Approximate values from a learned model for real and hypothetical materials (not first-principles results).

Within ML-DFT-r2SCAN, amorphous Sn₀.₆₈Ga₀.₁₅Mg₀.₀₉Zn₀.₀₈O₁.₇₅₅ (remark: a learned potential made the glass) is found to have a static dielectric constant of 14. Ca₃La₃YSc₂S₁₃(131) [C2/m] was studied in ML-r2SCAN+rVV10, where its surface energy equals 0.7 J/m². K₄Na₆Zr₂Pb₃F₃₀(12̄1) [P1] was studied in ML-DFT-r2SCAN, where its ionization potential equals 8.6 eV. BaF₂(111) covered by Ag(111) was studied in ML-r2SCAN+rVV10 (remark: this method failed a lab check), where its work of separation equals 0.4 J/m². P2₁/c LaTaO₄(001) deposited on F4̄3m GaSb(100), lattice match 2 was studied in ML-r2SCAN+rVV10 (remark: this method failed a lab check), where its work of separation equals 0.8 J/m². the crystalline Ta₃AlC₄/ZrO₂ interface, with 2 O/nm² at the interface was studied in ML-DFT-r2SCAN (remark: a learned potential made the glass), where its unrelaxed work of separation equals 3.7 J/m². Within ML-DFT-r2SCAN, Ti₇Nb₃Si₁₄C₂(101̄0) [P6₄22] is found to have a surface energy of 2.1 J/m². P6₃mc ZnO(112̄0) deposited on Fm3̄m CaS(100), lattice match 2 was studied in ML-r2SCAN+rVV10 with HSE06 band edges, where its valence offset (film less substrate) equals -0.9 eV. Al vacancy in Al2S3 [Pbcn] (in the growth that favours it most) was studied in ML-r2SCAN with HSE06 band edges (remark: further charges may be stable), where its formation energy with Fermi level in mid gap equals 1.3 eV. amorphous Fe80N7Mo13 was studied in ML-DFT-r2SCAN (remark: a learned potential made the glass), where its formation energy equals 0.2 eV/atom. the Ta/α-Ga₂O₃(0001) interface was studied in ML-DFT-r2SCAN, where its interface energy equals -1.9 J/m². the crystalline Zr₃TaN₄/Al₂O₃ interface was studied in ML-DFT-r2SCAN (remark: a learned potential made the glass), where its unrelaxed work of separation equals 0.9 J/m². K₃HO₂ [P1] was studied in ML-DFT-HSE06, where its electronic permittivity equals 2.4. Within ML-r2SCAN with HSE06 band edges, the Nb₃Ga₂/AlGaAs₂(110) interface (remark: this method failed a lab check) is found to have an electron barrier of 0.7 eV. Y at infinite dilution in iridium (Ir) [Fm3̄m] was studied in ML-DFT-r2SCAN, where its heat of solution from its element equals -0.7 eV. Within ML-r2SCAN+rVV10, Tl3Y2BiS6 [C2/m] (at 300 K) is found to have an isotopically pure lattice thermal conductivity of 1.1 W/(m K).